Surrogate-model predictions for known or invented materials (not simulated directly).

With ML-r2SCAN+rVV10, we obtain for Ti8Zn7GeAu8 (space group C2/m) an estimated band gap of 0.00 eV.